Estimates, from a fitted model

# ML-estimated Debye θ [K]; ML-estimated average atomic volume [Å³]; ML-estimated nanoindentation hardness [GPa]
ZnNi₂P₂ 360 13.1 6.1
Mg₃SbAl₂ [Fd3̄m, #227] 340 22 2.85
PrSbRh 240 22 4.35
Sr₂Bi₃(PO)₂ 180 25 2.63
Hf₆Ga₂Ru 240 19.7 6.8
Ca₂Pd₂Se [Immm, #71] 240 22 2.64
Fe₀.₆₇Ni₀.₃₃ 380 12.0 1.94
AlBiS₂O [P4/nmm, #129] 280 18.6 2.70
BaAg2GeSe2O2 200 21 2.41
RbYb(WO₄)₂ 340 13.5 6.5
BaCo₂N₂ 350 15.5 6.7
Ti₃Te 270 17.9 5.1
PrOs₂As₂ [I4/mmm, #139] 260 18.1 5.3
CeCr₂Ge₂C 400 15.1 5.8
Sr₃CuF₄₂ 180 16.0 1.06
Co2C15N8Cl2O [P21] 240 17.8 2.81